trigonal CrHoTeO₆ [#163] was studied in ML-r2SCAN+U shifted to the HSE06 gap, where its ordinary refractive index at 589 nm equals 2.00.
orthorhombic rhodium phosphide Rh₅P₆ [#71] was studied in ML-DFT-r2SCAN, where its atomic volume equals 14.8 A^3/atom.
orthorhombic lithium disilicate (Li₂Si₂O₅) [#37] was studied in ML-DFT-HSE06, where its total magnetic moment per atom equals 0.000 Bohr magnetons per atom.
Ca2Au5Ge [Cmmm] was studied in ML-DFT-r2SCAN, where its SOC-corrected formation energy equals -0.55 eV/atom.
trigonal Rb₂ZrAs₂O₈ [#147] was studied in ML-DFT-r2SCAN, where its ab-plane effective electron mass equals 0.74 m_e.
Within ML-DFT-r2SCAN, tetragonal Mn-Ir compound Mn₄Ir [#140] is found to have a reflectivity at 450 nm of 54.5 %.
BaAgZnMg2 [Imm2] was studied in ML-DFT-r2SCAN, where its lowest unscreened intraband plasma energy over electric-field directions equals 4.41 eV.
triclinic Ni-Ir-Rh compound NiIr₇Rh₂ [#2] was studied in ML-DFT-r2SCAN, where its largest principal plasma frequency equals 5.53 eV.
Within ML-DFT-r2SCAN, monoclinic gallium titanium oxide GaTi₂O₅ [#15] is found to have an atomic volume of 11.0 A^3/atom.
rhombohedral sodium gold oxide Na₃AuO₂ [#167] (calculated at 300 K) was studied in ML-r2SCAN+rVV10, where its lattice thermal conductivity at a crystallite size of 100 nm equals 2.67 W/m·K.
Within ML-HSEsol, of the electrons alone, at long wavelengths, monoclinic zinc phosphorus trisulfide (Zn₂P₂S₆) [#12] is found to have a refractive index of 2.42.
V4Nb3Mo4 [Ima2] was studied in ML-DFT-r2SCAN, where its total DOS at the Fermi energy calculated with SOC equals 0.89 per eV per atom.